Estimates for ideal, clean interfaces

- P63/mmc Tm(10-10) on P42/nmc ZrO2(100): surrogate r²SCAN+rVV10 (remark: this method failed a lab check: work of separation) interfacial work of separation 2.11 J m-2
- ZrS$_2$ (0001) covered by Mo (111): surrogate r²SCAN+rVV10 (remark: this method failed a lab check: work of separation) interfacial work of separation 1.99 J m-2
- Pm-3m PdCu3(111) on P63mc BeO(0001)A: surrogate r²SCAN+rVV10 (remark: this method failed a lab check: work of separation) interfacial work of separation 1.76 J m-2
- Li$_2$PdO$_2$ (001) covered by TaO$_2$ (100): surrogate r²SCAN+rVV10 (remark: this method failed a lab check: work of separation) interfacial work of separation 1.56 J m-2
- polar orthorhombic ZrO$_2$ (110) covered by YNi$_2$ (110): surrogate r²SCAN+rVV10 (remark: this method failed a lab check: work of separation) interfacial work of separation 2.62 J m-2
- NbSi$_2$ (0001) covered by TaB$_2$ (0001): surrogate r²SCAN+rVV10 interfacial work of separation 5.2 J m-2
- RbHoO$_2$ (10$\bar{1}$4) covered by LiPb (01$\bar{1}$2): surrogate r²SCAN+rVV10 (remark: this method failed a lab check: work of separation) interfacial work of separation 0.72 J m-2
- Pnma NiGe(101) on C2/m Zn2V2O7(110): surrogate r²SCAN+rVV10 (remark: this method failed a lab check: work of separation) interfacial work of separation 1.23 J m-2
- V$_2$C (111) covered by Cu$_3$Al (100): surrogate r²SCAN+rVV10 interfacial work of separation 3.39 J m-2
- Sn (100) covered by PtSn$_2$ (110): surrogate r²SCAN+rVV10 interfacial work of separation 1.05 J m-2
- ZrW$_2$ (110) covered by TiGa$_3$ (001): surrogate r²SCAN+rVV10 interfacial work of separation 4.02 J m-2
- P6222 NbSi2(0001) on F-43m ZnTe(111)A: surrogate r²SCAN+rVV10 (remark: this method failed a lab check: work of separation) interfacial work of separation 1.14 J m-2